Estimates for ideal, clean interfaces

With estimated r2SCAN+rVV10, we obtain for the hexagonal Re (10-11)/orthorhombic P2O5 (100) interface (remark: this method failed a lab check: work of separation) a work of interfacial separation of 0.54 J m⁻².

With estimated r2SCAN+rVV10, we obtain for the tetragonal CaMoO4 (001)/tetragonal Ba4Sb2O (001) interface a work of interfacial separation of 0.69 J m⁻².